Surrogate-model predictions

orthorhombic ZrSi(010)/α-Co2Si(001) interface by ML-predicted r2SCAN+rVV10 => interface separation energy 3.62 J m⁻²
cubic Ir(111)/orthorhombic ZrTe5(010) interface by ML-predicted r2SCAN+rVV10 => interface separation energy 1.2 J m⁻²
hexagonal Dy(10-10)/tetragonal Nb3Si(100) interface by ML-predicted r2SCAN+rVV10 => interface separation energy 3.06 J m⁻²
rutile-type RuO2(100)/orthorhombic NbB(111) interface by ML-predicted r2SCAN+rVV10 => interface separation energy 4.2 J m⁻²
α-Ga(001)/face-centered cubic Au(111) interface by ML-predicted r2SCAN+rVV10 => interface separation energy 1.77 J m⁻²
cubic TiC(100)/cubic LaMg(100) interface by ML-predicted r2SCAN+rVV10 => interface separation energy 2.19 J m⁻²
Pt(111) on Al-ended AlB2(0001) (aluminium diboride structure) by ML-predicted r2SCAN+rVV10 (remark: this method has passed no lab check, and failed one on pairs that react) => work of interfacial separation per unit area 4.84 J m⁻²
L12 NbRh3(110)/hexagonal Mo2GaC(0001) interface by ML-predicted r2SCAN+rVV10 => interface separation energy 5.32 J m⁻²
D03-ordered Fe3Al(100)/cubic YP(100) interface by ML-predicted r2SCAN+rVV10 => interface separation energy 2.61 J m⁻²
tetragonal Zr2Si(101)/tetragonal Ti4O5(100) interface by ML-predicted r2SCAN+rVV10 => interface separation energy 2.76 J m⁻²
I4/mcm TiSb2(112) on Fd-3m LaRu2(111) by ML-predicted r2SCAN+rVV10 => interface separation energy 2.82 J m⁻²
orthorhombic NiSi(011)/monoclinic Ni5Ge3(110) interface by ML-predicted r2SCAN+rVV10 => interface separation energy 3.14 J m⁻²